A fitted model's guesses for real and hypothetical materials

With ML-r2SCAN on a learned potential's paths, we obtain for migration of the Mn vacancy in monoclinic MnSb₄ [C2/m, #12] (path: the easiest) a migration barrier of 1.41 eV.

Calculations on neutral V_S in monoclinic Sc₆GaSe₃S₂ [C2/m, #12] (S-rich) with ML-r2SCAN meta-GGA yield a formation energy of 4.66 eV.

Calculations on the (001) surface of CaTh4Ge5 [I4/m] with ML-r2SCAN meta-GGA yield an adsorption energy of O by r2SCAN of -1.51 eV.

With ML-r2SCAN meta-GGA, we obtain for amorphous W₁₉.₂Ge₅.₂B₃O₇₂.₆ (remark: a learned potential made the glass) a static dielectric constant of 9.0.

Calculations on tetragonal Mo₃B₂(100)/orthorhombic copper cadmium germanium sulfide (110) with ML-r2SCAN+rVV10 (remark: this method failed a lab check) yield a work of separation of 2.54 J/m².

Calculations on the GaAs₁₋ₓSbₓ (x = 0.4375)–Al₀.₃₁₂₅Ga₀.₆₈₇₅As₀.₈₁₂₅Sb₀.₁₈₇₅ heterointerface on a (001) AlAs₀.₄₃₇₅Sb₀.₅₆₂₅ substrate with ML-HSE06 + SOC (remark: this method failed a lab check) yield a hole barrier from the first layer into the second of 0.22 eV.

Calculations on trigonal La₂Ta₆Zn₃CuN₃ [P3, #143] with ML-r2SCAN meta-GGA yield a predicted band gap of 0.00 eV.

With ML-r2SCAN+D3, we obtain for amorphous GaGeSiSb (atomic ratio Ga:Ge:Si:Sb = 31:26:8:35) (remark: a learned potential made the glass) a predicted gap without tail states of 1.29 eV.

Calculations on crystalline W₃AlN₄/a-HfSiO₄ with ML-r2SCAN meta-GGA (remark: a learned potential made the glass; this method failed a lab check) yield an effective work function of 4.50 eV.

Calculations on interstitial O in CaNi(CO3)2 [R-3] with ML-r2SCAN with HSE06 band edges (remark: further charges may be stable) yield a transition level above valence band (+1/0) of 0.72 eV.

With ML-r2SCAN meta-GGA, we obtain for tetragonal V₁₂Co₂IrPd [P4/mmm, #123] a shear modulus of 93 GPa.

With ML-G0W0 with spin-orbit coupling, we obtain for triclinic Na₂ZnSi₂O₆ [P1̄, #2] a predicted band gap of 7.21 eV.

With ML-r2SCAN+rVV10, we obtain for amorphous Si66Li34 oxide (remark: a learned potential made the glass) a Young's modulus of 66 GPa.

With ML-r2SCAN meta-GGA, we obtain for Na2Nb6Bi2O19 [I41md] a formation energy of -2.58 eV per atom.

With ML-r2SCAN meta-GGA, we obtain for monoclinic GeIr₂O₇ [C2/c, #15] a bulk modulus of 222 GPa.

With ML-r2SCAN meta-GGA, we obtain for a (010) slab of orthorhombic LaB₂C [Pbam, #55] a work function of 2.74 eV.